Machine-learning estimates, not calculations

1. hafnium silicate (HfSiO4) (space group I41/amd, No. 141), vacancy-Zn pair (V_Si–Zn_Si): ML-predicted HSE06 (remark: shallow levels aren't counted) transition level ε(+/0) measured down from the CBM 6.74 eV
2. IGZO (InGaZnO4) (space group P2/m, No. 10), Sn-Re pair (Sn_Ga–Re_In), chemically ordered alloy: ML-estimated HSE06 (remark: shallow levels aren't counted) transition level ε(2+/+) measured down from the CBM 0.37 eV
3. monoclinic HfO2 (space group P21/c), Ca on Hf's site next to Ca on Hf's site: surrogate HSE06 (remark: shallow levels aren't counted) transition level ε(0/-) measured down from the CBM 4.62 eV
4. CuAu-I ordered In0.5Ga0.5As, Mo-Fe pair (Mo_In–Fe_In), chemically ordered alloy: ML-estimated HSE06 (remark: shallow levels aren't counted) transition level ε(+/0) measured down from the CBM 0.49 eV
5. wurtzite zinc oxide (space group P63mc, No. 186), Cr-Y pair (Cr_i–Y_Zn): estimated HSE06 (remark: shallow levels aren't counted) transition level ε(4+/3+) measured down from the CBM 2.42 eV
6. ZrSiO4 (space group I41/amd), Ga on Zr's site next to interstitial C: ML-predicted HSE06 (remark: shallow levels aren't counted) transition level ε(0/-) measured down from the CBM 2.42 eV
7. 2H-molybdenum disulfide (space group P63/mmc, No. 194), Ti-Ge pair (Ti_Mo–Ge_Mo): estimated HSE06 (remark: shallow levels aren't counted) transition level ε(0/-) measured down from the CBM 1.38 eV
8. 3C-silicon carbide, vacancy-Ga pair (V_C–Ga_C): surrogate HSE06 (remark: shallow levels aren't counted) transition level ε(0/-) measured down from the CBM 0.13 eV